According to ML-r2SCAN, hexagonal La4MgIn8Ga9Ru2 (No. 194) has a formation energy E_f calculated with spin–orbit coupling (SOC) of -0.48 eV atom⁻¹.